Rough figures, taken from calculations and perturbed at random

- baddeleyite-type hafnia, Mg–W complex (MgHf–WHf): approximate HSE06 (remark: the host may rearrange around Mg_Hf–W_Hf(+2)) transition level above valence band (+2/0) 1.03 eV
- aluminum nitride (AlN), Hf–Hf complex (HfAl–HfAl): approximate HSE06 transition level above valence band (+2/+1) 3.75 eV
- quartz (silicon dioxide) in P3221, Hf–vacancy complex (HfSi–VO): approximate HSE06 (remark: at or just beyond a band edge in HSE06) transition level above valence band (-1/-2) 7.78 eV
- gallium(III) arsenide (GaAs), As–Se complex (AsGa–SeAs): approximate HSE06 (remark: at or just beyond a band edge in HSE06) transition level above valence band (+1/-1) 1.65 eV